Values estimated by a neural network for possibly hypothetical materials.

When Rb2Mn2CrO6 in C2 is calculated with ML-r²SCAN+U, the magnetic moment is 0.00 μB/atom.
We ran ML-r2SCAN on TcRuSi in Pnma and found that its magnetic moment is 0.00 μB/atom.
When Sr2Cu in C2/m is calculated with ML-r2SCAN, the magnetic moment is 0.01 μB/atom.
When Ag2GaBTe4 in I-4 is calculated with ML-r²SCAN+rVV10, the magnetic moment is 0.00 μB/atom.
We ran ML-r²SCAN+rVV10 on Sr2Sc2Al3Bi5S4 in Pmmm and found that its magnetic moment is 0.00 μB/atom.
We ran ML-HSE06 on Th7Ni3IrPt3O12 in Ima2 and found that its magnetic moment is 0.00 μB/atom.
We ran ML-r2SCAN on CaGaO2 in R-3m and found that its magnetic moment is 0.00 μB/atom.
When Ta5Nb35Ge28Pd4 in Pca2_1 is calculated with ML-r2SCAN, the magnetic moment is 0.00 μB/atom.